{"formula": "film of VNi2 on In2AsP(001)", "xc": "ML-r2SCAN with HSE06 band edges", "remark": "this method failed a lab check", "electron barrier height [eV]": 0.0}